Sr2ThSnO6 in Fm-3m was studied in ML-r2SCAN shifted to the HSE06 gap, where its refractive index at 589 nm equals 1.93.

Within ML-r2SCAN shifted to the HSE06 gap, Ti₄Cu₂AuN₇ in P4̄2₁m is found to have a refractive index at 589 nm of 3.86.

Within ML-r2SCAN shifted to the HSE06 gap, CdPa₂O₆ in Immm is found to have a refractive index at 589 nm of 2.28.

Mn5Ti(AsO4)6 in P1 was studied in ML-r2SCAN+U shifted to the HSE06 gap, where its refractive index at 589 nm equals 2.19.